Machine-learning estimates, not calculations

ML-predicted r²SCAN+rVV10 predicts that orthorhombic PdSi(101) grown on bcc Mo(110) has a work of separation of 3.84 J/m².